Estimates from a network trained on simulations for possibly hypothetical materials (not calculations)

- dilithium peroxide (Li$_{2}$O$_{2}$) (space group P$\bar{6}$2m), substitutional N impurity at the O site (NO): ML-HSE06 (remark: further charges may be stable) (+1/0) charge transition level above the VBM 1.02 eV